# Surrogate-model predictions for real and hypothetical materials

When SrIrInGa [#6] is calculated with ML-r2SCAN, the DOS at E_F is 0.43 per eV per atom.
When MgScGaS4 [#62] is calculated with ML-r²SCAN shifted to the HSE06 gap, the real part of the complex refractive index at 589 nm is 2.5.
When Ba2Ag3AuZn4 [#115] is calculated with ML-r2SCAN, the lowest free-carrier plasma energy is 3.5 eV.
When HfTe [P-6m2] is calculated with ML-r2SCAN, the Debye temperature Θ_D based on the mean phonon frequency ⟨ω⟩ is 249 K.